Estimates, from a fitted model

For each compound: ML-estimated fundamental band gap [eV]; ML-estimated Debye characteristic temperature [K]
RbAg$_5$Te$_3$ | 0.61, 140
Ba$_{0.85}$Eu$_{0.15}$Se | 2.5, 200
K$_2$BeSiSe$_4$ | 3.3, 210
Na$_4$Mg$_{0.9}$Co$_{0.1}$Ge$_2$Se$_6$ | 2.2, 220
NaGdTe2 | 2.1, 190
AgTaTeO$_6$ | 3.0, 320
GaCl$_{2.4}$Br$_{0.6}$ | 5.1, 140
PdAlSe | 1.4, 230
LiBaCO$_3$F | 6.7, 350
MnIn$_2$ZnS$_5$ | 2.4, 250
Li0.9Na0.1FeW2O6 | 0.9, 410
TiMn$_{0.16}$Fe$_{1.84}$O$_5$ | 1.9, 580
As$_{0.1}$P$_{0.9}$ | 0.39, 300
P$_{0.3}$N$_{0.7}$ | 3.9, 670
Ho$_2$S$_5$Si | 2.7, 300
K$_2$SeN$_2$ | 2.3, 220